Estimated by a model fitted to DFT

Q: What does ML-estimated r2SCAN+rVV10 give for Cmcm YGe3(001) on Im-3m Na(110)?
A: The work of separation (WoS) is 1.13 J/m^2.